Output of a DFT surrogate for real and hypothetical materials (not calculations)

ML-r2SCAN with HSE06's shift run on glassy Si0.77Sr0.21Y0.02ON0.52 (remark: a learned potential made the glass; this method failed a lab check) finished: predicted Tauc-plot optical bandgap = 5.20 eV
ML-r2SCAN with HSE06's shift run on glassy Ca0.51Si0.33Al0.16O0.56N0.56 (remark: a learned potential made the glass; this method failed a lab check) finished: predicted Tauc-plot optical bandgap = 4.13 eV
ML-r2SCAN with HSE06's shift run on amorphous Hf42Ta37Al21 oxide (remark: a learned potential made the glass; this method failed a lab check) finished: predicted Tauc-plot optical bandgap = 4.93 eV
ML-r2SCAN with HSE06's shift run on glassy As41Sb29Ag16S14 (remark: a learned potential made the glass; this method failed a lab check) finished: predicted Tauc-plot optical bandgap = 0.29 eV
ML-r2SCAN with HSE06's shift run on amorphous Zr52Ba23Ta22Al3 oxide (remark: a learned potential made the glass; this method failed a lab check) finished: predicted Tauc-plot optical bandgap = 5.14 eV
ML-r2SCAN with HSE06's shift run on glassy Te42S37Ge21 (remark: a learned potential made the glass; this method failed a lab check) finished: predicted Tauc-plot optical bandgap = 0.93 eV
ML-r2SCAN with HSE06's shift run on glassy S78Ge16Sb6 (remark: a learned potential made the glass; this method failed a lab check) finished: predicted Tauc-plot optical bandgap = 2.29 eV
ML-r2SCAN with HSE06's shift run on glassy Hf0.43Pb0.26La0.21Mg0.1O1.27N0.17 (remark: a learned potential made the glass; this method failed a lab check) finished: predicted Tauc-plot optical bandgap = 3.21 eV
ML-r2SCAN with HSE06's shift run on amorphous Ta48B31Si18La3 oxide (remark: a learned potential made the glass; this method failed a lab check) finished: predicted Tauc-plot optical bandgap = 5.00 eV
ML-r2SCAN with HSE06's shift run on glassy Ta2O5-TiO2-SiO2-BaO (molar ratio 39.9:44.8:7:8.4) (remark: a learned potential made the glass; this method failed a lab check) finished: predicted Tauc-plot optical bandgap = 4.36 eV
ML-r2SCAN with HSE06's shift run on glassy Zr0.72Lu0.19Y0.05Al0.04O1.4N0.31 (remark: a learned potential made the glass; this method failed a lab check) finished: predicted Tauc-plot optical bandgap = 3.75 eV
ML-r2SCAN with HSE06's shift run on glassy SiO2-K2O-MgO-GeO2 (molar ratio 63:8.7:14.1:14.1) (remark: a learned potential made the glass; this method failed a lab check) finished: predicted Tauc-plot optical bandgap = 5.55 eV
ML-r2SCAN with HSE06's shift run on glassy Ta2O5-Bi2O3-GeO2 (molar ratio 55.7:33:11.3) (remark: a learned potential made the glass; this method failed a lab check) finished: predicted Tauc-plot optical bandgap = 4.22 eV
ML-r2SCAN with HSE06's shift run on glassy B0.57Si0.43O0.69N0.69 (remark: a learned potential made the glass; this method failed a lab check) finished: predicted Tauc-plot optical bandgap = 4.89 eV
ML-r2SCAN with HSE06's shift run on glassy Si0.59Mg0.41O1.18N0.28 (remark: a learned potential made the glass; this method failed a lab check) finished: predicted Tauc-plot optical bandgap = 5.45 eV
ML-r2SCAN with HSE06's shift run on glassy TiO2-Nb2O5-SiO2 (molar ratio 52.8:22.7:24.5) (remark: a learned potential made the glass; this method failed a lab check) finished: predicted Tauc-plot optical bandgap = 4.21 eV
ML-r2SCAN with HSE06's shift run on glassy Sr40Ga35Se25 (remark: a learned potential made the glass; this method failed a lab check) finished: predicted Tauc-plot optical bandgap = 1.84 eV
ML-r2SCAN with HSE06's shift run on glassy As42Se35Ge12Te11 (remark: a learned potential made the glass; this method failed a lab check) finished: predicted Tauc-plot optical bandgap = 1.16 eV
ML-r2SCAN with HSE06's shift run on glassy SiO2-La2O3-CaO (molar ratio 71.9:19.8:8.4) (remark: a learned potential made the glass; this method failed a lab check) finished: predicted Tauc-plot optical bandgap = 6.47 eV
ML-r2SCAN with HSE06's shift run on glassy WO3-SiO2-Al2O3 (molar ratio 50.8:38.7:10.5) (remark: a learned potential made the glass; this method failed a lab check) finished: predicted Tauc-plot optical bandgap = 4.38 eV
ML-r2SCAN with HSE06's shift run on glassy MgO-Al2O3 (molar ratio 96.9:3.1) (remark: a learned potential made the glass; this method failed a lab check) finished: predicted Tauc-plot optical bandgap = 4.18 eV
ML-r2SCAN with HSE06's shift run on amorphous Hf69Zr31 oxynitride with 34% N (remark: a learned potential made the glass; this method failed a lab check) finished: predicted Tauc-plot optical bandgap = 3.41 eV
ML-r2SCAN with HSE06's shift run on glassy In2O3-SnO2-GeO2-Al2O3 (molar ratio 33.3:37.5:23.6:5.6) (remark: a learned potential made the glass; this method failed a lab check) finished: predicted Tauc-plot optical bandgap = 2.47 eV
ML-r2SCAN with HSE06's shift run on glassy Al0.55Zr0.25Sc0.2O1.12N0.34 (remark: a learned potential made the glass; this method failed a lab check) finished: predicted Tauc-plot optical bandgap = 4.10 eV
ML-r2SCAN with HSE06's shift run on glassy Te0.48Si0.35Zn0.17O1.24N0.39 (remark: a learned potential made the glass; this method failed a lab check) finished: predicted Tauc-plot optical bandgap = 3.30 eV
ML-r2SCAN with HSE06's shift run on glassy Bi2O3-P2O5 (molar ratio 96:4) (remark: a learned potential made the glass; this method failed a lab check) finished: predicted Tauc-plot optical bandgap = 3.03 eV
ML-r2SCAN with HSE06's shift run on amorphous Hf56Zr44 oxynitride with 8% N (remark: a learned potential made the glass; this method failed a lab check) finished: predicted Tauc-plot optical bandgap = 4.22 eV
ML-r2SCAN with HSE06's shift run on glassy ZrO2-doped GeO2 (23 mol% ZrO2) (remark: a learned potential made the glass; this method failed a lab check) finished: predicted Tauc-plot optical bandgap = 5.04 eV
ML-r2SCAN with HSE06's shift run on amorphous Ge29Sb24Te20Se27 (remark: a learned potential made the glass; this method failed a lab check) finished: predicted Tauc-plot optical bandgap = 0.58 eV
ML-r2SCAN with HSE06's shift run on glassy Si0.8Zr0.2ON0.67 (remark: a learned potential made the glass; this method failed a lab check) finished: predicted Tauc-plot optical bandgap = 3.90 eV
ML-r2SCAN with HSE06's shift run on glassy Ge33Te26Ga21Se20 (remark: a learned potential made the glass; this method failed a lab check) finished: predicted Tauc-plot optical bandgap = 0.74 eV
ML-r2SCAN with HSE06's shift run on glassy ZrO2-MgO (molar ratio 86:14) (remark: a learned potential made the glass; this method failed a lab check) finished: predicted Tauc-plot optical bandgap = 5.15 eV